Predictions of a model fitted to DFT:

| Formula | Space group | Case | Theory | Remark | Result |
|---|---|---|---|---|---|
| O-terminated diamond(001) covered by Pt₃Ga | - | - | ML-r2SCAN with HSE06 band edges | this method failed a lab check | n-type Schottky barrier height 2.88 eV |
| Mg₂La₁₃Sb | No. 123 | - | ML-r2SCAN+rVV10 | - | shear modulus G 18.8 GPa |
| P63/mmc Hf(0001) on Fd-3m Ge(111) | - | - | ML-r2SCAN+rVV10 with HSE06 band edges | this method failed a lab check | n-type Schottky barrier height 0.57 eV |
| Fe13Cu2Sn4 | Cmcm | (010) surface | ML-RPBE | - | RPBE-calculated hydrogen adsorption energy ΔE_H* -0.08 eV |